Estimates, from a fitted model

# ML-estimated elastic stiffness c_11 [GPa]; ML-estimated Debye characteristic temperature [kelvins]
SrIn3 61 191
Yb2ZnO4 240 388
C0.9975Ge0.0025 (Fd-3m, cubic) 1100 2219
Tb4IrMg 90 192
Na4Y6O11 200 478
Fe0.51Ni0.49 (Fm-3m, cubic) 220 423
Mg0.99Mn0.01H2O2 160 576
Ti0.73V0.27 140 289
Pr16Gd2Pt10Au5 110 164
SiPtO4 320 455
AlGa3P4 140 454
Tl3SbSe3 31 107
Al0.8Co5.688Ni0.632W0.88 310 464
Ag0.98Ni0.02 130 229
Ca3CoSb2O9 230 503
CsNaBaF4 63 243